Estimated by a model fitted to DFT

## alpha-Al2O3 (R-3c), Zr on the Al sublattice paired with the Sc_Al substitutional defect at nearest-neighbour distance
ML-HSE06 results
remark: shallow levels aren't counted
ε(-1/-2) − E_V: 7.62 eV

## zinc-blende InP, first-neighbour pair formed by the Ag_In substitutional defect and the Si-on-In substitution
ML-predicted HSE06 results
binding energy (attraction positive) for Ag_In(-1) + Si_In(+1) → Ag_In–Si_In(0): 0.45 eV

## tetragonal SrTiO3, nearest-neighbour configuration of the P-on-O substitution and substitutional Li on the Ti site
ML-HSE06 results
binding energy (Fermi level at the conduction band's bottom): -0.13 eV

## wurtzite BeO, F on the O site beside a Cd atom occupying a Be site
ML-estimated HSE06 results
remark: shallow levels aren't counted
thermodynamic +1/-1 level above the valence band: 6.69 eV

## SnO, Br interstitial with charge +3, tetragonal
surrogate r2SCAN results
activation energy for migration: 1.06 eV

## orthorhombic Si2N2O, nearest-neighbor pair of a Ni atom occupying a Si site and a N atom occupying a Si site
surrogate HSE06 results
remark: shallow levels aren't counted
-3/-4 charge-state transition energy above the VBM: 5.63 eV

## β-Ga2O3, nearest-neighbor pair of Ca replacing a Ga atom and an Ag atom occupying a Ga site
ML-estimated HSE06 results
remark: shallow levels aren't counted
+1/0 thermodynamic level (from VBM): 0.59 eV

## 2H-AlN, Sn substituting for Al directly beside the Mn-on-Al substitution
surrogate HSE06 results
binding energy (positive if they attract) (Mn_Al(-1) + Sn_Al(-1) → Mn_Al–Sn_Al(-2)): -0.21 eV